A fitted model's guesses for real and hypothetical materials (not calculations):

monoclinic HfPa8S17 (C2/m, No. 12) by ML-r²SCAN -> elastic shear modulus 38 GPa
tetragonal Au5MgAs (P4/mmm, No. 123) by ML-r²SCAN -> elastic shear modulus 23 GPa
cubic Ir6Eu5Te18 (Im-3, No. 204) by ML-r²SCAN -> elastic shear modulus 25 GPa
monoclinic Cs2TeBrClF4 (P21/c, No. 14) by ML-r²SCAN -> elastic shear modulus 5 GPa
trigonal La4O5Te (P-3m1, No. 164) by ML-r²SCAN -> elastic shear modulus 43 GPa
trigonal SnZn2La2Si (P3m1, No. 156) by ML-r²SCAN -> elastic shear modulus 51 GPa
orthorhombic GaZr2Ce2SO (Cmcm, No. 63) by ML-r2SCAN+rVV10 -> elastic shear modulus 57 GPa
trigonal Pb2SnO3 (P3m1, No. 156) by ML-r2SCAN+rVV10 -> elastic shear modulus 16 GPa